These calculated values have been blurred a little, so none is exact

approximate HSE06 predicts that hydrogen in an interstitial position next to hydrogen in an interstitial position (H_i–H_i) in 3C-silicon carbide has a transition level (0/2+) above Ev of 0.64 eV.
approximate HSE06 gives Na_i diffusion in bixbyite indium(III) oxide (q=+1) a migration barrier for 3D percolation of 0.84 eV.